# A fitted model's guesses for materials that may not exist (not simulated directly)

[ML-HSE06] AlGeP in P3m1, trigonal, S substituting for P (remark: further charges may be stable): charge-state transition level (1+/0) referenced to the VBM = 1.25 eV
[ML-r²SCAN] Pr7InNb8O32 in C2, monoclinic: bulk elastic modulus = 135 GPa